According to ML-r²SCAN+rVV10 and HSE06, C$_{16}$H$_{12}$SnO$_8$ [P$\bar{1}$, #2] has a band center of the strongest IR absorption of 2461 cm^-1. At the ML-r²SCAN level, Mg$_2$TiSnO$_6$ [R3, #146] shows a band center of the strongest IR absorption of 441 cm^-1. According to ML-r²SCAN, TmCuSe2 [Pnma] has a band center of the strongest IR absorption of 150 cm^-1. At the ML-r²SCAN level, Sr$_3$Al$_3$TeH$_{12}$I$_4$ [Cm, #8] shows a band center of the strongest IR absorption of 998 cm^-1. At the ML-r²SCAN level, Cs$_2$Na$_2$ZrS$_2$O$_2$ [P3$_1$, #144] shows a band center of the strongest IR absorption of 641 cm^-1. At the ML-r²SCAN level, InPO4 [I41/amd] shows a band center of the strongest IR absorption of 1041 cm^-1. At the ML-r²SCAN+rVV10 and r²SCAN level, TlBaSbO$_3$ [P2$_1$/c, #14] shows a band center of the strongest IR absorption of 480 cm^-1. According to ML-r²SCAN, Ag$_2$WO$_4$ [Fd$\bar{3}$m, #227] has a band center of the strongest IR absorption of 811 cm^-1. At the ML-r²SCAN+U and HSE06 level, Ta$_2$Co$_4$BiSbO$_{12}$ [R3, #146] shows a band center of the strongest IR absorption of 434 cm^-1. At the ML-PBEsol+U level, CuPtF$_6$ [P$\bar{1}$, #2] shows a band center of the strongest IR absorption of 574 cm^-1. According to ML-r²SCAN, KAuF$_6$ [R$\bar{3}$, #148] has a band center of the strongest IR absorption of 631 cm^-1. According to ML-r²SCAN+U and HSE06, MgSc2SnO6 [P1] has a band center of the strongest IR absorption of 420 cm^-1.